These calculated values have been blurred a little, so none is exact.

The valence-band edge of In0.5Al0.5P above that of AlAs that approximate HSE06+SOC assigns to InxAl1−xP (x = 0.5)/AlAs (substrate: GaAs(001)) is about -0.08 eV.
In approximate HSE, the metastable transition level ε(1-/0) measured from the VBM associated with the Al_Ga–Va_Ga pair in monoclinic InGaZnO4 (P2/m, ordered arrangement of the alloy atoms) (remark: the host may rearrange around Al_Ga–v_Ga(0); Al_Ga–v_Ga can rearrange into a lower defect) is about 2.02 eV.
Note that the approximate PBE0 binding energy of the complex for (O_F-Va_Ca)¹⁺ from O_F¹⁺ + Va_Ca⁰ (positive if bound) for the O_F–Va_Ca pair in cubic CaF2 (Fm-3m) (remark: O_F–v_Ca(+1) can rearrange into a lower defect; the host may rearrange around O_F–v_Ca(+1); O_F–v_Ca can rearrange into a lower defect; the host may rearrange around O_F(+1); the host may rearrange around v_Ca(0)) is about 3.06 eV.
With approximate r²SCAN, the [3 0 -1] migration barrier for interstitial F (F_i) diffusion in C54 TiSi2 (Fddd) is about 0.2 eV.
